orthorhombic Ni5Au2Zn (Pbam)
functional: ML-r2SCAN
first (lowest) plasmon energy: 13.5 eV

orthorhombic SrHf3Al3 (Pmmn)
functional: ML-r2SCAN
volume-normalized absorption cross section of a small nanosphere in water (700–1350 nm): 5.42 μm²/μm³